ML estimates for possibly hypothetical materials (not first-principles results).

When NaScS2 in R-3m is calculated with ML-DFT-r2SCAN, the frequency of the uppermost LO branch as q → 0 is 374 cm^-1. We ran ML-DFT-r2SCAN on Fe3Au3Ge in P63/m and found that its ρλ along the most favorable axis is 13.2 ×10⁻¹⁶ Ω m². We ran ML-DFT-r2SCAN on Li6MoN4 in P42/nmc (300 K) and found that its lattice thermal conductivity (kL) is 10.3 W/(m K). When TaTiMn3W2O14 in Cc is calculated with ML-r2SCAN+U, the stiffness matrix element C11 is 238 GPa.